Values estimated by a neural network for real and hypothetical materials:

ML-DFT-r2SCAN run on Nd3NS3 in Pnma, (301) surface, from the bulk band edges (remark: 4f levels left out) finished: ionization energy = 5.0 eV
ML-DFT-r2SCAN run on rhombohedral LiYZrON2(01-15) in R3m, from the bulk band edges finished: ionization energy = 4.1 eV
ML-DFT-r2SCAN run on rhombohedral NdAgO2(0001) in R-3m, from the bulk band edges (remark: 4f levels left out) finished: ionization energy = 4.4 eV
ML-r2SCAN+rVV10 run on tetragonal MgGe2BeS4(110) in I-42m, from the bulk band edges finished: ionization energy = 5.2 eV